Predictions of a model fitted to DFT for possibly hypothetical materials (not first-principles results)

compound	symmetry	theory	cohesive energy with spin-orbit coupling [eV/atom]
ScCuGe	I4mm	ML-r2SCAN	4.46
LiN3Sr5	Pbcm	ML-r2SCAN	3.41
TlAgSn2Cl6	R3	ML-r²SCAN+rVV10	2.95
LuPoBr	Pmmn	ML-r²SCAN+rVV10	3.96
K6Ti5Mn2Se13S2	P-1	ML-r²SCAN+rVV10	4.11
WRuZn	P4/nmm	ML-r2SCAN	5.12
ZrCa2Zn5	Immm	ML-r2SCAN	2.37
Rb2CuIrO6	Fm-3m	ML-r2SCAN	3.77